{"formula": "melt-quenched amorphous Te0.52Ti0.48O2", "xc": "ML-r2SCAN+rVV10", "remark": "a learned potential made the glass", "E [GPa]": 64}
{"formula": "La2H4Se", "sg": "I-42m", "xc": "ML-r2SCAN, without spin-orbit coupling, averaged at 300 K, over all directions", "direction-averaged hole mass [mₑ]": 0.77}
{"formula": "amorphous Sn55Ga37In8 oxide", "xc": "ML-r2SCAN", "remark": "a learned potential made the glass", "static relative permittivity": 13.8}
{"formula": "Ga3Y7N2", "sg": "No. 65", "xc": "ML-r2SCAN", "ΔEf [eV/atom]": -1.01}
{"formula": "LiTlCoCl6", "sg": "P312", "xc": "ML-r2SCAN+U+rVV10", "estimated bandgap energy [eV]": 1.46}
{"formula": "Pt(100)–ML GaS interface", "xc": "ML-r2SCAN+rVV10 with HSE06 band edges", "remark": "this method failed a lab check", "Schottky barrier Φn [eV]": 1.11}
{"formula": "MgTlBO3", "sg": "No. 198", "xc": "ML-r2SCAN", "ε(0)": 10.1}
{"formula": "GaAlS3", "sg": "Pnma", "case": "neutral Ga vacancy, Ga-rich", "xc": "ML-r2SCAN+rVV10", "defect formation energy [eV]": 4.80}
{"formula": "orthorhombic Cu2GeTe3(010) on top of B3 AlSb(111)A, coincidence cell 2", "xc": "ML-r2SCAN+rVV10", "remark": "this method failed a lab check", "work of separation [J m⁻²]": 1.02}
{"formula": "amorphous Si56Al44 oxide", "xc": "ML-r2SCAN", "remark": "a learned potential made the glass", "energy of formation [eV/atom]": -2.98}
{"formula": "Ir3B", "sg": "No. 140", "case": "(100)-oriented surface", "xc": "ML-r2SCAN", "electron work function [eV]": 5.26}
{"formula": "FeCrEu2Ge2O10", "sg": "No. 141", "xc": "ML-r2SCAN+U", "estimated bandgap energy [eV]": 0.03}
{"formula": "PdNi2Ge", "sg": "No. 11", "xc": "ML-r2SCAN", "bulk modulus B [GPa]": 190}
{"formula": "cubic Rb3AuO(100)/monoclinic Ga2O3(100) heterointerface", "xc": "ML-r2SCAN+rVV10 with HSE06 band edges", "hole barrier from Rb3AuO into Ga2O3 [eV]": 2.81}
{"formula": "a-Ga0.8Si0.2O0.97N0.42 on top of GaN", "xc": "ML-r2SCAN with hybrid band edges", "remark": "a learned potential made the glass; this method failed a lab check", "electron tunneling barrier [eV]": 0.73}
{"formula": "Ga3LiTe5", "sg": "No. 198", "xc": "ML-HSE06", "estimated bandgap energy [eV]": 1.79}